## face-centered cubic gold(100)/cubic calcium oxide (100) junction
ML-r²SCAN+rVV10 results
interfacial dipole energy: 1.88 eV

## cubic zinc telluride (100)/cubic SnF3(100) junction
ML-r²SCAN+rVV10 results
interfacial dipole energy: 0.04 eV

## P42/mnm MgF2(110) on Pbcn Rh2S3(100)
ML-r²SCAN+rVV10 results
interfacial dipole energy: 0.04 eV

## tetragonal CuMnAs(100)/rhombohedral indium fluoride (01-12) junction
ML-r²SCAN+rVV10 results
interfacial dipole energy: -1.48 eV

## trigonal titanium diselenide (0001)/cubic boron arsenide (110) junction
ML-r²SCAN+rVV10 results
interfacial dipole energy: 0.55 eV

## tetragonal chromium dioxide (110)/mullite-type Bi2Al4O9(100) junction
ML-r²SCAN+rVV10 results
interfacial dipole energy: 1.13 eV

## I41md TaAs(001) on R-3c Al2O3(01-12)
ML-r²SCAN+rVV10 results
interfacial dipole energy: 1.06 eV

## P2/c GdTaO4(001) on P-3m1 CaZn2P2(10-11)
ML-r²SCAN+rVV10 results
interfacial dipole energy: -0.10 eV